* CaGe6La9Pd2Pt [I4mm, #107]: ML-r2SCAN ρλ along the most favorable axis 41.4 ×10⁻¹⁶ Ω m²
* CuMg8Ru6Sr16Ti [Pm, #6]: ML-r2SCAN+rVV10 E_coh 2.93 eV atom⁻¹
* GaLaO6S [P-31c, #163]: ML-r2SCAN ρ_calc 5.26 g/cm^3
* HgK2Se6SnZn2 [P1, #1]: ML-r2SCAN+rVV10 E_coh 2.95 eV atom⁻¹
* GaOY [F-43m, #216]: ML-r2SCAN+rVV10 V/N 18.0 Å^3/atom
* junction between In0.0625Al0.5Ga0.4375As and Si grown on GaAs(001): ML-HSE06+SOC estimated band gap of In0.0625Al0.5Ga0.4375As 1.84 eV
* CLiRh [P-62m, #189]: ML-r2SCAN density of states at the Fermi energy 0.256 per eV per atom
* Ga3Ni2Sr [Cmcm, #63]: ML-r2SCAN Drude plasma energy (maximum over directions) 3.75 eV